A fitted model's guesses (not first-principles results).

According to ML-DFT (r2SCAN), KCdInSb₂ (P1̄, #2) has a formation energy of -0.38 eV atom⁻¹.
At the ML-r²SCAN+rVV10 level, amorphous Al83Hf12Sr5 oxynitride with 18% N (remark: a learned potential made the glass) shows a mass per unit volume of 4.21 g/cm3.
At the ML-r²SCAN+rVV10 with HSE06 band edges level, the YIr₂(110)/Sr₂GeSe₄(100) interface (remark: this method failed a lab check) shows an n-type Schottky barrier height of 0.62 eV.
According to ML-DFT (r2SCAN), K3Sc(PO4)2 (Pnma) (at 300 K) has an isotopically pure lattice thermal conductivity of 1.20 W/m·K.